# Estimates from a network trained on simulations for materials that may not exist (not simulated directly)

[ML-r²SCAN] Sr3WO6 (P2_1/c): phonon free energy at 298 K = 19 meV per atom
[ML-r²SCAN] FeSr2PtGa (P4/mmm): saturation magnetic polarisation Js = 0.000 T
[ML-r²SCAN] Pt3Cu4 (R3): cell volume per atom = 13.3 Å^3/atom
[ML-r²SCAN] Ba2Al2GeO7 (P2_1), at 300 kelvin: off-diagonal contribution to lattice thermal conductivity in percent = 9.4
[ML-HSE06+SOC] In0.5Al0.1875Ga0.3125P/In0.5625Ga0.4375As0.3125P0.6875 heterojunction, pseudomorphic on AlAs(001): estimated band gap Eg of In0.5Al0.1875Ga0.3125P = 2.15 eV
[ML-r²SCAN] Ca3GaRhO6 (R-3c): effective LO phonon energy ħω_LO = 59.0 meV
[ML-HSE06+SOC] Si1−xGex (x = 0.25)/Si1−xGex (x = 0.28125) heterojunction, pseudomorphic on Si0.25Ge0.75(001): estimated band gap Eg of Si0.75Ge0.25 = 0.69 eV
[ML-r²SCAN] MgZn3As2N6 (P2_1): largest effective transverse piezoelectric coefficient of a clamped film = 0.66 C m⁻²
[ML-r²SCAN+rVV10] ZrC2O4 (C2/c): average phonon wavenumber = 578 cm⁻¹
[ML-r²SCAN shifted to the HSE06 gap] CuSnMoO4 (Fdd2): Δn (long-wavelength limit) = 0.218
[ML-r²SCAN] Ti3Ta18Nb3Pb5Cd (Cm): cell volume per atom = 19.4 Å^3/atom
[ML-r²SCAN+rVV10] CuAs2F12 (P-1), (010) surface: average surface stress (fxx + fyy)/2 (positive in tension) = 0.09 N/m
[ML-r²SCAN] Mo2Co5Pt5 (C2/m): mean imaginary part of the interband dielectric function from 800 to 2500 nm = 66.2
[ML-r²SCAN] CuSn(BO3)2(0001) (R-3), from the bulk band edges: electron affinity = 4.78 eV
[ML-r²SCAN] BaY2CuO5 (P4/mbm): specific isochoric heat capacity cv at T = 298 K = 0.408 J/g·K
[ML-r²SCAN+rVV10] P63/mmc Na3P(0001) on Fm-3m SrS(100): interface dipole = -0.36 eV
[ML-r²SCAN+rVV10] melt-quenched amorphous (Nb2O5)0.653(TiO2)0.215(SiO2)0.132 (remark: a learned potential made the glass): avg. CN of cations = 5.39
[ML-r²SCAN] HfZr2Ni4Ge4 (Immm): cell volume per atom = 14.9 Å^3/atom
[ML-r²SCAN] Cs3Al2F9 (P6_3/mmc): energy distance from the lowest conduction band to the next = 0.66 eV
[ML-r²SCAN] La4AgZn2Al (R-3m): 44 component of the elastic stiffness tensor in Voigt notation = 18.3 GPa
[ML-r²SCAN+rVV10] La8Sn3HgTe4S7 (Cm): bulk modulus divided by modulus of rigidity = 2.01
[ML-r²SCAN+rVV10] CaYAgS3 (P2_1/m), at 300 kelvin: off-diagonal contribution to lattice thermal conductivity in percent = 18.6
[ML-r²SCANh] TaSiN3 (Pmn2_1): estimated lowest direct bandgap = 2.44 eV
[ML-r²SCAN] Y2Sc6Zr (P6/mmm): 12 component of the elastic stiffness tensor in Voigt notation = 34 GPa